# Learned estimates of DFT results for materials that may not exist

Calculations on rhombohedral LiNi₈O₉ (R-3, no. 148) with ML-r2SCAN meta-GGA yield an E of 256 GPa.
With ML-r2SCAN meta-GGA, we obtain for tetragonal Nb₃Ni₅As₂ (P4/mbm, no. 127) a total DOS at the Fermi energy of 0.64 per eV per atom.
With ML-r2SCAN meta-GGA, we obtain for orthorhombic La₃Lu₂In₃ (Immm, no. 71) a real relative permittivity (n² − k²) at 633 nm of -3.1.
With ML-r2SCAN meta-GGA, we obtain for cubic Sc₂CoNi (Fm-3m, no. 225) an interband ε2 at 0.5 eV of 21.7.
Calculations on orthorhombic ZrNbRh₂W₂ (Imm2, no. 44) with ML-r2SCAN meta-GGA yield an interband ε2 at 5 eV of 14.9.
Calculations on PrFeSi2 (Cmcm) with ML-r2SCAN meta-GGA yield a bulk resistivity times mean free path along the axis where the product is largest of 54 ×10⁻¹⁶ Ω m².
Calculations on trigonal Sc₂Cu₆Al (P3, no. 143) with ML-r2SCAN meta-GGA yield a max. plasma freq. of 3.91 eV.
With ML-r²SCAN+rVV10, we obtain for KPrSiO4 (P21) (at 300 K) a phonon frequency at which cumulative κ_lat reaches 90% of the total of 172 cm-1.